Estimates, from a fitted model

For each compound: ML-estimated Debye temperature Θ_D [kelvin]; ML-estimated thermal conductivity [W/(m K)]; ML-estimated bulk modulus [GPa]
Fe0.6Tm0.4Sb2 277 1.46 86
Zr3Sc7 318 10.6 64
LaZn2Ir 206 13.0 95
FePd2Ta2 293 15.0 217
Cu4Rh 324 57 163
As1.28Cd3P0.72 195 1.61 58
Ba2NiTeSe6 187 0.69 38.1
Mo4Re2S8 307 8.9 96
GdRh2Zn10 321 22.6 111
Sb3Ru 269 4.72 103
SrFe3Al2 364 8.4 83
BiSe3 155 0.91 27.6
TiMnNbVZr 311 13.1 135
LaAg0.4Te1.8Se0.2 201 0.73 51
SmPd0.3Sn0.7Au 221 10.2 92
AgHfTiYZr 239 7.4 83